compound	space group	functional	result
GeSc2Te4	P21/c	ML-r2SCAN meta-GGA	E_g (r2SCAN, no SOC) 0.63 eV
Ga15BN16 (211)	Im-3m	ML-r2SCAN meta-GGA	estimated E_gap at the surface 0.81 eV